Surrogate-model predictions for known or invented materials.

| crystal | symmetry | system | functional | remark | result |
|---|---|---|---|---|---|
| Cu6ScTe8 | Fm-3m | (210) surface | ML-r2SCAN | - | surface energy 0.31 J/m2 |
| FeBAs | Cmcm | (021) surface | ML-r2SCAN+rVV10 | - | work function 5.03 eV |
| Sm2YFe3O9 | P21 | - | ML-HSE06 | - | electronic permittivity 5.01 |
| film of cubic YSe(100) on cubic VH2(110) | - | - | ML-r2SCAN+rVV10 | this method failed a lab check | work of separation 1.64 J/m² |
| La5Ca | R32 | - | ML-r2SCAN | - | estimated band gap 0.00 eV |
| BP | P63mc | point defect H_i, at the chemical potential limit most favorable to the defect | ML-r2SCAN with HSE06 band edges | further charges may be stable | formation energy with Fermi level in mid gap 3.32 eV |
| Cs2TeSe4 | C2/m | point defect V_Te | ML-HSE06 | further charges may be stable | transition level above valence band (+1/0) 0.33 eV |
| MgZnSi2P4 | Pc | - | ML-r2SCAN and r2SCAN+rVV10 | - | static permittivity 10.5 |
| ordered Pd2Sn0.5Si0.5 | Pnma | - | ML-r2SCAN+rVV10 | - | energy of formation -0.61 eV/atom |
| MgAl2O4(001) (spinel structure)–Os(0001) interface | - | - | ML-r2SCAN+rVV10 with HSE06 band edges | - | electron barrier 3.67 eV |
| Cu4SnP10 | R3m | Se on P's site | ML-DD-RSH-CAM | further charges may be stable | transition level above valence band (+1/0) 1.00 eV |
| Sr4SnS5 | I4 | - | ML-HSE06 | - | electronic permittivity 5.24 |